{"formula": "Li2HgCl4", "sg": "Cmmm", "xc": "ML-r2SCAN+rVV10", "G-modulus [GPa]": 13.7}
{"formula": "PtGaTe", "sg": "P213", "xc": "ML-HSE06 with spin-orbit coupling", "predicted bandgap energy [eV]": 0.00}